Estimates, from a fitted model

Columns: ML-estimated volume per atom [Å³]; ML-estimated highest phonon frequency [cm⁻¹]; ML-estimated shear modulus μ [GPa]
TlP₃F₁₈ (P3̄, #147), 14.0, 1065, 7.4
Ag₆C₄CrMg₂O₁₆, 12.2, 1535, 22.1
Ga₃Mg₂Se₁₂Cl₁₁, 28, 420, 7.2
AsH5Ir5AuIO, 13.6, 1624, 32.1
AgYSrSe₃, 25, 190, 26.6
Fe₃P₂Se₈, 22, 483, 18.2
Sr17Yb16Zn8Pt4O57, 13.3, 678, 57
Yb11Zr4S22, 22, 336, 36.5
LiVFeHO5, 10.6, 1699, 39.4
Nb₂CaBaO₇, 13.8, 899, 61
NbNa₂O₃, 11.9, 647, 55
LiK₃GeO₄, 16.1, 804, 18.1
PdAsTe, 21, 220, 37.8
Ce5Si4Ni2, 23, 323, 33.7
La1.15Y0.85Zr2O7, 13.8, 779, 86
InPt₂Ba₂, 27, 172, 23.2
Ga₃Ca₃P₅, 22, 376, 38.3
AlFeS₃, 18.4, 476, 28.2
NaMnC2.97N0.03Al3O, 11.7, 891, 79
Ge₃Pd₃Ga₂P₆, 18.2, 408, 49.8
Fe4H6S3As8O8, 15.7, 1809, 15.5
Nd4Cu5Ge6, 18.8, 232, 51
Gd₂Cu₀.₄Fe₁₃.₆B, 13.6, 439, 65
Ho2CuB4Te10, 25, 605, 21.4